Source of all values: a machine-learned model estimating the named method's output, not calculations or measurements. Some random noise has been added.

The interfacial work of separation that estimated r2SCAN+rVV10 assigns to Ir(111) on GeO2(0001) (quartz structure) with S impurities at 6.0e14 cm⁻² where the two meet (remark: this method failed a lab check: a work of adhesion's change between two substrates) is about 0.3 J/m2.
Note that the estimated r2SCAN+rVV10 relaxed work of adhesion for Rh(111) deposited over an amount of Cl equivalent to 1/3 ML on rutile-type MgF2(101) (remark: this method failed a lab check: a work of adhesion's change between two substrates) is 0.3 J/m².
Here the relaxed separation energy per unit area for NiAl(110) bonded to FeB-type TiB(210) with Al at a dose of 6.4e14 cm^-2 in between (remark: not checked against measurements) is given by estimated r2SCAN as about 2.3 J/m2.
Checked the estimated r2SCAN+rVV10 work of adhesion (energy per area to part the interface into relaxed surfaces, leaving the impurity where the energy is lower) for the NiAl(110)/Sc-ended aluminium diboride-type ScB2(11-21) interface after the addition of 9.5e14 atoms/cm² of Si (remark: this method has passed no lab check, and failed one on pairs that react) and got about 2.7 J/m².
For the Ga(010)/wurtzite-type BeO(11-20) interface after the addition of C impurities at 4.9e14 cm⁻² (remark: this method failed a lab check: a work of adhesion's change between two substrates), we find the estimated r2SCAN+rVV10 interfacial work of separation (both surfaces relaxed, impurity retained by the one that binds it more strongly) to be about 0.4 J/m².
